GdO6Sc3 (Pcca), Gd self-interstitial (Gd_i), under the most favorable growth conditions for the defect | ML-r2SCAN with HSE06 band edges (remark: further charges may be stable) | formation energy with the Fermi level at midgap: 1.21 eV
CdSe3Zn2 (Cc), Li substitutional on Zn (LiZn) | an ML model of the study of a defect (r2SCAN+rVV10, against HSE06's band edges) (remark: further charges may be stable) | defect formation energy at mid-gap under the most favorable growth conditions: 0.11 eV